Machine-learning estimates for possibly hypothetical materials (not calculations).

| compound | symmetry | system | method | VBM depth below vacuum [eV] |
|---|---|---|---|---|
| Sr3Sc2IrO9 | P-3m1 | (01-11) surface | ML-DFT-r2SCAN | 4.37 |
| Be2InTaN4 (beryllium indium tantalum nitride) | Pc | (10-3) facet | ML-DFT-r2SCAN | 5.38 |
| CsAlS2 | Pna21 | (110) surface | ML-r2SCAN+rVV10 | 4.06 |
| As2 O50 W15(2-1-13) surface | R-3 | - | ML-DFT-r2SCAN | 8.38 |
| C2 F6 N2 O6 Si1(10-12) surface | P-3m1 | - | ML-r2SCAN+rVV10 | 8.52 |
| PdCe2O6 | P21/c | (011) surface | ML-DFT-r2SCAN | 6.30 |
| Al2 As4 Ge1 Mg1(120) surface | P2221 | - | ML-r2SCAN+rVV10 | 5.38 |
| rosiaite-type MnSb2O6(0001) surface | - | - | ML-r2SCAN+rVV10 | 5.92 |
| Al13 As20 Cd1 Ga1 Mg2 Si3(100) surface | P-421m | - | ML-DFT-r2SCAN | 5.43 |
| Ba6PbTi5O18 | P3m1 | (11-20) surface | ML-r2SCAN+rVV10 | 6.17 |
| Bi2 Mo1 O12 Rb2 V2(010) surface | Cc | - | ML-DFT-r2SCAN | 6.37 |
| Ba4 Nb2 O24 Ra4 Ta2 Ti3(0001) surface | P-3m1 | - | ML-DFT-r2SCAN | 4.67 |
| Be1 Ge1 O3(0001) surface | P63/m | - | ML-r2SCAN+rVV10 | 7.55 |
| cubic antiperovskite Ba3BiN(110) surface | - | - | ML-DFT-r2SCAN | 1.63 |
| As4 K2 Mg3 Si1(011) surface | C222 | - | ML-r2SCAN+rVV10 | 3.86 |
| Ga4 P2 S4 Se3(120) surface | Pcca | - | ML-r2SCAN+rVV10 | 5.81 |
| Bi3PbAu3S9 (bismuth lead gold sulfide) | R-3 | (11-23) facet | ML-r2SCAN+rVV10 | 5.17 |
| Cd1 O6 Te1 Ti1(2-1-12) surface | P312 | - | ML-r2SCAN+U | 7.68 |
| TlScO2 (thallium scandium oxide) | R-3m | (10-17) facet | ML-DFT-r2SCAN | 4.62 |
| C14H11F6N2OP | P-1 | (011) surface | ML-r2SCAN+rVV10 | 6.21 |
| Mg1 Na3 O5 Sb1(2-11) surface | P-1 | - | ML-r2SCAN+rVV10 | 4.99 |
| Cs2HgGeTe4 | C2/c | (110) surface | ML-r2SCAN+rVV10 | 4.03 |
| YInRh2O6 (yttrium indium rhodium oxide) | Pmc21 | (010) facet | ML-DFT-r2SCAN | 5.26 |
| MgHgCa2S4 | I-42m | (102) surface | ML-DFT-r2SCAN | 5.60 |
| In2Hf2S7 (indium hafnium sulfide) | C2/m | (111) facet | ML-DFT-r2SCAN | 6.42 |
| Ca3 S2 Se1(10-12) surface | P-3m1 | - | ML-DFT-r2SCAN | 4.91 |
| Ge2 Ni2 O8 Si1(10-10) surface | P63mc | - | ML-DFT-r2SCAN | 6.42 |
| C24H34O6(20-1) surface | C2 | - | ML-DFT-r2SCAN | 5.17 |
| Mg6GeN2Se | Fm-3m | (110) surface | ML-DFT-r2SCAN | 3.20 |
| Hf1 Nb1 O12 P3(11-20) surface | R3c | - | ML-DFT-r2SCAN | 8.37 |
| AgBSe2 | C2 | (001) surface | ML-r2SCAN+rVV10 | 5.43 |
| C28H26La4N8Se14(100) surface | P-1 | - | ML-r2SCAN+rVV10 | 5.13 |